{"formula": "(112) Pb1 Pt5 V1 surface", "sg": "P4/mmm", "xc": "ML-r2SCAN meta-GGA", "work function [eV]": 4.88}
{"formula": "As2 La4 S3", "sg": "Immm", "xc": "ML-HSE06 hybrid DFT", "predicted band gap [eV]": 0.71}